Formula; Theory; Remark; Vth change [V]
amorphous SiO2/HfO2 with an oxide layer of Ce, at 3.6×10¹⁴ cations/cm²; ML-r2SCAN; "a learned potential made the glass; this method failed a lab check; the HfO2 is largely crystalline"; -0.486
a-SiO2/a-HfO2 (oxide layer: 50% Dy + 50% Rb); ML-r2SCAN; "a learned potential made the glass; this method failed a lab check; the HfO2 is largely crystalline"; -1.199